Be24Co8GeB3 [#65]
functional: ML-r²SCAN
shear modulus: 150 GPa

ordered In0.25Al0.75N [#8], N-site vacancy
functional: ML-r2SCAN with HSE06 band edges
remark: further charges may be stable
charge-state transition level (+/0) referenced to the VBM: 3.31 eV

Sc (scandium) [#217], dilute Rh impurity
functional: ML-r²SCAN
solution energy relative to the elemental solute: -1.49 eV

O-terminated diamond(110) contacted by Gd3Si5
functional: ML-r²SCAN
interface energy: -3.10 J/m^2

TaC(100) [Fm-3m] deposited on HfIr3(111) [Pm-3m], lattice match 3
functional: ML-r2SCAN+rVV10
remark: this method failed a lab check
W_sep: 3.64 J/m^2

TiZr4C4 [#2], (1-31) slab
functional: ML-r²SCAN
work function: 3.42 eV

non-crystalline tungsten-calcium-phosphorus (66 at.% W, 18 at.% Ca and 16 at.% P)
functional: ML-r²SCAN
remark: a learned potential made the glass
density ρ: 11.81 g/cc

Zn5Se4S [R3m], Ge on Se's site, in the growth that favours it most
functional: ML-r2SCAN with HSE06 band edges
remark: further charges may be stable
defect formation enthalpy with the Fermi energy at midgap: 2.23 eV